ML-r²SCAN+rVV10 with HSE06 band edges gives the hexagonal CdSe (10-10)/rhombohedral GeTe (11-20) heterojunction a valence offset (film less substrate) of -1.23 eV.
ML-r²SCAN+rVV10 with HSE06 band edges predicts that the trigonal GaPO4 (0001)/orthorhombic SrGd2O4 (001) heterojunction (remark: 4f levels left out) has a valence offset (film less substrate) of -1.95 eV.
ML-r²SCAN+rVV10 with HSE06 band edges gives the tetragonal CdSiAs2 (110)/hexagonal ScAl3C3 (0001) heterojunction a valence offset (film less substrate) of -0.51 eV.
ML-r²SCAN+rVV10 with HSE06 band edges predicts that the rhombohedral BaTiF6 (01-12)/tetragonal BaTiO3 (100) heterojunction, fit 3 has a valence offset (film less substrate) of -2.95 eV.
ML-r²SCAN+rVV10 with HSE06 band edges predicts that the tetragonal CuAlSe2 (110)/cubic Ge (100) heterojunction has a valence offset (film less substrate) of -1.21 eV.
ML-r²SCAN+rVV10 with HSE06 band edges predicts that Pmc21 AlInN2(110) [wurtzite (10-10)] on I-42d CuGaS2(101) has a valence offset (film less substrate) of -0.96 eV.
ML-r²SCAN+rVV10 with HSE06 band edges predicts that P63/mmc BaAgSb(0001) on R-3m RbSmO2(0001) (remark: 4f levels left out) has a valence offset (film less substrate) of 3.20 eV.
ML-r²SCAN+rVV10 with HSE06 band edges gives Fm-3m KI(100) on P42/mbc SeO2(100), fit 2 a valence offset (film less substrate) of 3.10 eV.
ML-r²SCAN+rVV10 with HSE06 band edges gives the rhombohedral Ca2AsI (10-14)/cubic AlP (100) heterojunction a valence offset (film less substrate) of 0.60 eV.
ML-r²SCAN+rVV10 with HSE06 band edges predicts that Fm-3m ThO2(111) on R-3m KLaO2(0001) has a valence offset (film less substrate) of -4.35 eV.
ML-r²SCAN+rVV10 with HSE06 band edges predicts that the monoclinic Ba2Bi2O5 (100)/tetragonal BaTiO3 (110) heterojunction has a valence offset (film less substrate) of 1.03 eV.
ML-r²SCAN+rVV10 with HSE06 band edges predicts that the lorándite TlAsS2 (001)/tetragonal BaTiO3 (210) heterojunction has a valence offset (film less substrate) of 1.46 eV.
ML-r²SCAN+rVV10 with HSE06 band edges gives P4/nmm WO3(001) on R-3m CaCN2(01-12) a valence offset (film less substrate) of -1.98 eV.
ML-r²SCAN+rVV10 with HSE06 band edges gives the orthorhombic BiInO3 (010)/tetragonal LaOF (101) heterojunction a valence offset (film less substrate) of 0.53 eV.
ML-r²SCAN+rVV10 with HSE06 band edges gives Fm-3m PbSe(100) on F-43m BP(100) a valence offset (film less substrate) of 0.43 eV.
ML-r²SCAN+rVV10 with HSE06 band edges predicts that the zinc-blende BeTe (111)B/c-BN (110) heterojunction has a valence offset (film less substrate) of 2.85 eV.